Estimated by a model fitted to DFT

Crystal, Space group, System, Method, Remark, Result
2H-AlN, -, Na_Al-S_N pair, ML-estimated HSE06, shallow levels aren't counted, +1/0 thermodynamic level (from VBM) 0.89 eV
polar orthorhombic HfO2, -, substitutional Cu on the Hf site in the first coordination shell of W substituting for Hf, ML-HSE06, shallow levels aren't counted, E(-6/-7) − E_VBM 5.65 eV
4H-SiC, -, In_C substitution beside Au in place of one Si atom, ML-predicted HSE06, shallow levels aren't counted, "0/-1 level, VBM-referenced 1.54 eV"
diamond cubic Si, -, Se in place of one Si atom beside F at a Si site, ML-HSE06, shallow levels aren't counted, +1/0 thermodynamic level (from VBM) 0.9 eV
α-Al2O3, -, N_O-Sn_Al pair, estimated HSE06, shallow levels aren't counted, position of the +4/+2 level above the VBM 0.52 eV
monoclinic ZrO2, P21/c, Na_Zr-Li_i complex, ML-predicted HSE06, shallow levels aren't counted, E(0/-2) − E_VBM 1.38 eV